Machine-learning estimates, not calculations

Q: What does surrogate DFT-HSE06 give for Ag at the Ga position complexed with As at the N position in gallium(III) nitride (remark: shallow levels aren't counted)?
A: The (+4/+3) thermodynamic transition level below the conduction band edge is 3.15 eV.

Q: What does ML-predicted DFT-HSE06 give for Be at the Al position complexed with Ca at the Al position in α-aluminium oxide (remark: shallow levels aren't counted)?
A: The (-1/-2) thermodynamic transition level below the conduction band edge is 5.99 eV.